## amorphous SiO2/HfO2 gate stack with 75% Y–25% Ta oxide dipole layer
ML-r2SCAN meta-GGA results
remark: a learned potential made the glass; this method failed a lab check; the HfO2 is largely crystalline
threshold shift: -0.284 V

## amorphous SiO2/HfO2 gate stack with 75% Ta–25% Al oxide dipole layer
ML-r2SCAN meta-GGA results
remark: a learned potential made the glass; this method failed a lab check; the HfO2 is largely crystalline
threshold shift: -0.032 V

## amorphous SiO2/HfO2 with an oxide layer of 75% Lu and 25% Sr
ML-r2SCAN meta-GGA results
remark: a learned potential made the glass; this method failed a lab check; the HfO2 is largely crystalline
threshold shift: -0.497 V

## amorphous SiO2/HfO2 gate stack with 10.9×10¹⁴ cations/cm² in its 50% Ba–50% Tl oxide dipole layer
ML-r2SCAN meta-GGA results
remark: a learned potential made the glass; this method failed a lab check; the HfO2 is largely crystalline
threshold shift: -1.284 V

## a-SiO2/a-HfO2 interface with BeO_x interlayer (Be dose 3.6×10¹⁴ cm⁻²)
ML-r2SCAN meta-GGA results
remark: a learned potential made the glass; this method failed a lab check; the HfO2 is largely crystalline
threshold shift: 0.054 V

## amorphous SiO2/HfO2 gate stack with 75% Pa–25% Lu oxide dipole layer
ML-r2SCAN meta-GGA results
remark: a learned potential made the glass; this method failed a lab check; the HfO2 is largely crystalline
threshold shift: -0.113 V

## amorphous SiO2/HfO2 gate stack with 75% Mg–25% Rb oxide dipole layer
ML-r2SCAN meta-GGA results
remark: a learned potential made the glass; this method failed a lab check; the HfO2 is largely crystalline
threshold shift: -0.859 V

## amorphous SiO2/HfO2 gate stack with 50% Ce–50% Gd oxide dipole layer
ML-r2SCAN meta-GGA results
remark: a learned potential made the glass; this method failed a lab check; the HfO2 is largely crystalline
threshold shift: -0.475 V

## amorphous SiO2/HfO2 gate stack with 75% Pm–25% Pr oxide dipole layer
ML-r2SCAN meta-GGA results
remark: a learned potential made the glass; this method failed a lab check; the HfO2 is largely crystalline
threshold shift: -0.570 V

## amorphous SiO2/HfO2 with an oxide layer of 50% Ba and 50% Ta
ML-r2SCAN meta-GGA results
remark: a learned potential made the glass; this method failed a lab check; the HfO2 is largely crystalline
threshold shift: -0.784 V

## amorphous SiO2/HfO2 gate stack with 75% Zr–25% Sn oxide dipole layer
ML-r2SCAN meta-GGA results
remark: a learned potential made the glass; this method failed a lab check; the HfO2 is largely crystalline
threshold shift: -0.140 V

## amorphous SiO2/HfO2 gate stack with 50% Ca–50% Yb oxide dipole layer
ML-r2SCAN meta-GGA results
remark: a learned potential made the glass; this method failed a lab check; the HfO2 is largely crystalline
threshold shift: -0.602 V

## amorphous SiO2/HfO2 gate stack with 50% Ge–50% Sr oxide dipole layer
ML-r2SCAN meta-GGA results
remark: a learned potential made the glass; this method failed a lab check; the HfO2 is largely crystalline
threshold shift: -0.633 V

## amorphous SiO2/HfO2 with an oxide layer of 75% Sn and 25% P
ML-r2SCAN meta-GGA results
remark: a learned potential made the glass; this method failed a lab check; the HfO2 is largely crystalline
threshold shift: -0.159 V

## amorphous SiO2/HfO2 gate stack with 75% Mo–25% U oxide dipole layer
ML-r2SCAN meta-GGA results
remark: a learned potential made the glass; this method failed a lab check; the HfO2 is largely crystalline
threshold shift: -0.240 V

## amorphous SiO2/HfO2 gate stack with 75% Ra–25% Zr oxide dipole layer
ML-r2SCAN meta-GGA results
remark: a learned potential made the glass; this method failed a lab check; the HfO2 is largely crystalline
threshold shift: -0.923 V